Approximate values from a learned model (not calculations)

1. amorphous Te47Ge37Al16 oxide: ML-r²SCAN+rVV10 (remark: a learned potential made the glass) formation energy per atom (E_form) -1.61 eV/atom
2. amorphous Al67Hf24Y9 oxide: ML-r²SCAN+rVV10 (remark: a learned potential made the glass) formation energy per atom (E_form) -3.42 eV/atom
3. a-Ga–Te–Se (27 at.% Ga, 30 at.% Te and 43 at.% Se): ML-r²SCAN+rVV10 (remark: a learned potential made the glass) formation energy per atom (E_form) -0.33 eV/atom
4. Zr–Ni–Ti–P metallic glass (61 at.% Zr, 17 at.% Ni, 5 at.% Ti and 17 at.% P): ML-r²SCAN (remark: a learned potential made the glass) formation energy per atom (E_form) -0.58 eV/atom